A fitted model's guesses for known or invented materials (not calculations)

| formula | space group | case | method | remark | result |
|---|---|---|---|---|---|
| Li₃LuO₃ | R3̄ | - | ML-HSE06 | - | high-frequency dielectric constant ε∞ 3.1 |
| Fe₇Pd₃ | P4/nmm | (1 0 2) face | ML-r2SCAN | - | surface energy per unit area 2.1 J m⁻² |
| amorphous P₂O₅-doped SiO₂ (15.6 mol% P₂O₅) | - | - | ML-r2SCAN with HSE06's shift | a learned potential made the glass; this method failed a lab check | predicted Tauc gap energy ET 7.8 eV |
| β-Al₀.₇₅In₀.₅Ga₀.₇₅O₃/β-(In₀.₁₂₅Ga₀.₈₇₅)₂O₃ heterojunction, (010) orientation, at the in-plane lattice constant of β-Al₁.₂₅Ga₀.₇₅O₃ | - | - | an ML model of a dielectric-dependent hybrid + spin-orbit coupling | this method failed a lab check | conduction band offset Ec(β-In₀.₂₅Ga₁.₇₅O₃) − Ec(β-Al₀.₇₅In₀.₅Ga₀.₇₅O₃) -0.1 eV |
| Cs₂InBr₂Cl₃ | P4₃2₁2 | - | ML-r2SCAN+rVV10 | - | electron effective mass 0.6 mₑ |
| amorphous Al₂O₃-SiO₂-SrO (24.8 mol% SiO₂ and 9.9 mol% SrO, balance Al₂O₃) | - | - | ML-r2SCAN | a learned potential made the glass | formation energy per atom -3.1 eV/atom |
| IrCu₇Zn₄ | P1̄ | Ir–Cu exchange defect, charge: 0 | ML-r2SCAN | - | formation energy of a close antisite pair 0.1 eV |
| ordered Ba₀.₅Ca₀.₅Te | C2/m | - | ML-r2SCAN | - | shear modulus of elasticity 20 GPa |
| Ca3AlN3 | Cmce | (113) surface | ML-r2SCAN+rVV10 | - | ionisation energy 2.8 eV |
| Zn₂Ga₂O₅ | C2/m | - | ML-HSE06 with spin-orbit coupling where it matters, over all directions | - | electron effective mass 0.27 mₑ |
| stack with Zr oxide between amorphous SiO₂ and amorphous HfO₂ at a coverage of 10.9×10¹⁴ cations/cm² | - | - | ML-r2SCAN | a learned potential made the glass; this method failed a lab check; the HfO2 is largely crystalline | change in threshold voltage -0.09 V |
| GdFeO3-type SmTiO₃ | - | - | ML-r2SCAN+U | - | shear modulus of elasticity 77 GPa |